Estimated by a model fitted to DFT

monoclinic HfO2 in P21/c, interstitial K next to interstitial O; surrogate HSE06; association energy for Kᵢ• + Oᵢ′′ -> (Kᵢ-Oᵢ)′ (isolated defects minus complex) 0.99 eV
4H-SiC in P6₃mc, #186, vacancy-mediated I diffusion on the C sublattice, 1- charge state; estimated HSE06; migration barrier 4.58 eV